* hexagonal Ba<sub>3</sub>NiSb<sub>2</sub>O<sub>9</sub> [P6<sub>3</sub>mc]: ML-r2SCAN+U basal-plane hole effective mass 3 mₑ
* SmZnPO [R-3m]: ML-DFT-r2SCAN basal-plane hole effective mass 0.3 mₑ
* LiMg2AlS4 [I-42m]: ML-DFT-r2SCAN basal-plane hole effective mass 2.3 mₑ
* trigonal Pb<sub>5</sub>Bi<sub>2</sub>S<sub>8</sub> [P-3m1]: ML-DFT-r2SCAN basal-plane hole effective mass 0.4 mₑ
* tetragonal In<sub>2</sub>NbCl<sub>6</sub> [I4/mmm]: ML-r2SCAN+rVV10 basal-plane hole effective mass 3 mₑ
* tetragonal Tl<sub>5</sub>AcCl<sub>8</sub> [I-4]: ML-r2SCAN+rVV10 basal-plane hole effective mass 2.0 mₑ
* rhombohedral CrTl<sub>3</sub>N<sub>3</sub>H<sub>6</sub>S<sub>6</sub> [R-3]: ML-r2SCAN+rVV10 basal-plane hole effective mass 3 mₑ
* rhombohedral Na<sub>2</sub>TlAlF<sub>6</sub> [R-3]: ML-r2SCAN+rVV10 basal-plane hole effective mass 3 mₑ
* trigonal Cs<sub>3</sub>KMg<sub>2</sub>Cl<sub>8</sub> [P-3m1]: ML-r2SCAN+rVV10 basal-plane hole effective mass 7 mₑ
* trigonal AgScSe<sub>2</sub> [P-3m1]: ML-DFT-r2SCAN basal-plane hole effective mass 0.4 mₑ
* Mg2TiSiO6 [R3]: ML-DFT-r2SCAN basal-plane hole effective mass 2.9 mₑ
* tetragonal Ra<sub>8</sub>Na<sub>3</sub>Cu<sub>3</sub>Si<sub>2</sub>P<sub>10</sub> [P4<sub>2</sub>/nmc]: ML-DFT-r2SCAN basal-plane hole effective mass 1.1 mₑ
* trigonal SrFeSbO<sub>6</sub> [P-31c]: ML-r2SCAN+U basal-plane hole effective mass 6 mₑ
* tetragonal K<sub>4</sub>Si<sub>5</sub>O<sub>12</sub> [I-4]: ML-DFT-r2SCAN basal-plane hole effective mass 23 mₑ
* RbMoO(PO4)I [P4/nmm]: ML-r2SCAN+U basal-plane hole effective mass 2.3 mₑ
* tetragonal K<sub>4</sub>NaBr<sub>5</sub> [I4/m]: ML-r2SCAN+rVV10 basal-plane hole effective mass 4 mₑ
* Th3Zr2SiN8 [I4/mmm]: ML-DFT-r2SCAN basal-plane hole effective mass 0.8 mₑ
* hexagonal NaBaAs [P-6m2]: ML-r2SCAN+rVV10 basal-plane hole effective mass 0.9 mₑ
* tetragonal Eu<sub>2</sub>PbMoO<sub>8</sub> [I-4]: ML-DFT-r2SCAN basal-plane hole effective mass 7 mₑ
* tetragonal SrCu<sub>2</sub>V<sub>2</sub>O<sub>8</sub> [I-42d]: ML-DFT-r2SCAN basal-plane hole effective mass 18 mₑ
* trigonal Ag<sub>3</sub>I<sub>2</sub>Br [P3m1]: ML-r2SCAN+rVV10 basal-plane hole effective mass 0.9 mₑ
* tetragonal Sc<sub>2</sub>AgSn<sub>2</sub>PSe<sub>7</sub> [I-42m]: ML-DFT-r2SCAN basal-plane hole effective mass 0.7 mₑ
* tetragonal (IH<sub>4</sub>)<sub>2</sub>VO(As<sub>2</sub>O<sub>7</sub>) [P4bm]: ML-r2SCAN+U+rVV10 basal-plane hole effective mass 13 mₑ
* trigonal Cs<sub>12</sub>Mg<sub>8</sub>CdNi<sub>3</sub>F<sub>36</sub> [P-3m1]: ML-DFT-r2SCAN basal-plane hole effective mass 23 mₑ